Estimates only: a machine-learned model predicted what each named method would give, and no value below is a calculation or measurement. Some random noise has been added.

The short answer is that the ML-estimated HSE06 binding energy E_b (positive means attraction) for neutral pair from neutral constituents for C on S's site next to Pd on Zn's site in zinc-blende ZnS (F-43m) is 3.68 eV.
In the ML-estimated HSE06 description of a dopant-vacancy complex of composition Zn2V in silicon-I with an interstitial Ti atom attached, the attachment energy (one extra neutral interstitial joining a neutral cluster, positive if bound) is 1.92 eV.
Property: segregation energy per dopant atom; system: an interstitial N atom at an interface site in the RhSi/Si(110) stack (remark: an idealized interface); ML-estimated r²SCAN value: about -1.0 eV.
According to ML-estimated r²SCAN, the segregation energy (final minus initial energy as the dopant leaves the semiconductor interior for the best interface site) for the Ti/Si(110) interface with the Pt_i defect (remark: an idealized interface) equals -3.3 eV.
The ML-estimated HSE06 prediction for the E_bind (positive = bound) for neutral defects of a pair made of a zinc vacancy and aluminum in an interstitial position in ZnSe (zinc(II) selenide) is about 6.0 eV.
In ML-estimated HSE06, the binding energy (positive if they attract) (between neutral defects) associated with a nearest-neighbor As_La–Se_O pair in hexagonal La2O3 (P-3m1, No. 164) is 0.2 eV.
Evaluating the work of adhesion (energy per area to part the interface into relaxed surfaces, leaving the impurity where the energy is lower) for In(101) in contact with Mo-terminated Mo2B(001) across an interface containing a sheet density of 6.0e14 N atoms per cm² (remark: this method has passed no lab check, and failed one on pairs that react) with ML-estimated r2SCAN+rVV10 gives 1.50 J m-2.
Note on the Pt(001)/WO3(001) boundary decorated with 1/4 ML of N (remark: this method failed a lab check: a work of adhesion's change between two substrates): separation energy per unit area (after relaxation, impurity kept on the side that minimizes the energy) with ML-estimated r2SCAN+rVV10 is about 0.73 J m-2.
The ML-estimated r2SCAN+rVV10 value of the separation energy per unit area (after relaxation, impurity kept on the side that minimizes the energy) for Re(0001) on baddeleyite-structured ZrO2(-111) with 1.3e15 atoms/cm² of B trapped beneath the film (remark: this method failed a lab check: a work of adhesion's change between two substrates) is about 1.2 J m-2.
The binding energy (positive if they attract) (between neutral defects) obtained with ML-estimated HSE06 for the complex formed by the Fe interstitial and the S interstitial (Fe_i–S_i) in zinc-blende SiGe (chemically ordered alloy) is about 1.61 eV.
Within the ML-estimated r²SCAN approximation, the work of adhesion (energy per area to part the interface into relaxed surfaces, leaving the impurity where the energy is lower) for the Pb(111)/Ta-terminated Ta2AlC(0001) interface after the addition of a sheet density of 1.2e15 F atoms per cm² (remark: not checked against measurements) takes the value about 0.1 J m-2.
